ML-r2SCAN meta-GGA gives a (100)-oriented surface of strontium lanthanum titanium oxide SrLaTiO4 in I4mm, tetragonal a work function φ of 2.2 eV.
an ML model of a dielectric-dependent hybrid + SOC gives a KTaO3/SrSnO3 heterostructure on Ba0.5Pb0.5TiO3(001) (remark: this method failed a lab check) a hole barrier from the first layer into the second layer of 0.5 eV.
ML-r2SCAN meta-GGA gives Pd3Mn in contact with ZrO2 (remark: a learned potential made the glass) an unrelaxed work of separation of 1.3 J/m2.
ML-r2SCAN meta-GGA predicts that TaBe3 in P-6m2 has an average linear thermal expansion coefficient at room temperature of 8 ×10⁻⁶ K⁻¹.
ML-r2SCAN meta-GGA predicts that Li2Ca2Ge5O13 in P-1 has a high-frequency dielectric constant ε∞ of 2.9.
ML-r2SCAN meta-GGA predicts that a BaGe contact to 6H-SiC (000-1) has an interfacial energy σ of 1.8 J/m2.
ML-RPBE predicts that a (103)-oriented surface of Y2MoAg intermetallic in P4/mmm, tetragonal has a ΔE_H (RPBE) of -0.8 eV.
ML-r²SCAN+rVV10 predicts that TiN(001) on Al2SiO5(101) (andalusite structure) (remark: this method failed a lab check) has an ideal work of separation (W_sep) of 0.9 J/m2.
ML-r²SCAN, quasi-harmonic to first order predicts that La2TaRh4B4 in Fmmm has a r²SCAN orientation-averaged coefficient of linear thermal expansion at room temperature of 8 ×10⁻⁶ K⁻¹.
ML-r²SCAN+rVV10 predicts that Mo(110) on NaTaO3(001) (orthorhombic perovskite structure) (remark: this method failed a lab check) has an ideal work of separation (W_sep) of 1.9 J/m2.
ML-r²SCAN+rVV10 gives amorphous Zn52Ga24In22Al2 oxide (remark: a learned potential made the glass) a Young's modulus (Y) of 99 GPa.
ML-r²SCAN+rVV10 gives the potassium thallium indium antimonide K9Tl2In2Sb9 in P21/c, monoclinic a bulk elastic modulus of 19 GPa.
ML-HSE06 + SOC predicts that an AlxGa1−xAs (x = 0.5)/AlxGa1−xAs (x = 0.25) heterostructure on GaAs(001) (remark: this method failed a lab check) has an electron barrier from the first layer into the second layer of -0.2 eV.
ML-r2SCAN meta-GGA gives Zr2TiGaFe2 intermetallic in Cmcm, orthorhombic a bulk elastic modulus of 120 GPa.
ML-GW (G0W0 from r²SCAN) predicts that the cesium yttrium bismuth antimonide Cs3YBiSb in Pbcm, orthorhombic has a predicted band-gap energy of 1.7 eV.
ML-r²SCAN with HSE06's shift predicts that melt-quenched amorphous W18Si12O54.7N15.4 (remark: a learned potential made the glass; this method failed a lab check) has a predicted optical gap E_opt from Tauc extrapolation of 3.5 eV.